Values estimated by a neural network for materials that may not exist:

When Nb₂O₇Sr₂ (space group C2/m) is calculated with ML-r2SCAN, the ionic dielectric constant is 5.4.
We ran ML-r2SCAN on Na4BaScSi4O12Cl (space group I-4) and found that its ionic dielectric constant is 5.2.
We ran ML-r2SCAN and r2SCAN+rVV10 on CsS₂Y (space group P6₃/mmc) and found that its ionic dielectric constant is 6.4.
We ran ML-r2SCAN on Y2Se2O9 (space group Fdd2) and found that its ionic dielectric constant is 6.3.
We ran ML-r2SCAN+U and HSE06 on Bi₂F₈Fe (space group C2/m) and found that its ionic dielectric constant is 19.7.
When GeO₁₀Pt₂Sn₂ (space group P4̄3m) is calculated with ML-r2SCAN, the ionic dielectric constant is 6.6.
When Ca₃Ga₅Nd₃O₁₅ (space group Aea2) is calculated with ML-r2SCAN, the ionic dielectric constant is 16.3.
When KRb3ZnNi3F12 (space group Pm-3m) is calculated with ML-r2SCAN and HSE06, the ionic dielectric constant is 3.85.
When CoF₁₂V₂ (space group P1̄) is calculated with ML-r2SCAN+U+rVV10 and HSE06, the ionic dielectric constant is 3.27.
We ran ML-r2SCAN on O₆PtSrTe (space group P312) and found that its ionic dielectric constant is 4.9.
We ran ML-r2SCAN on Bi2TeO4 (space group P4/ncc) and found that its ionic dielectric constant is 19.2.
When CErF₂Sc (space group P3m1) is calculated with ML-r2SCAN, the ionic dielectric constant is 23.9.
When Ca12HfTiO16 (space group P3m1) is calculated with ML-r2SCAN, the ionic dielectric constant is 11.6.
When Mn3PbWO7 (space group Pnma) is calculated with ML-r2SCAN, the ionic dielectric constant is 26.1.
When Ba₃Ga₂O₆ (space group I4/mmm) is calculated with ML-r2SCAN+U and HSE06, the ionic dielectric constant is 13.4.
When Dy4ZnHgSe7S (space group Fmmm) is calculated with ML-r2SCAN and r2SCAN+rVV10, the ionic dielectric constant is 14.1.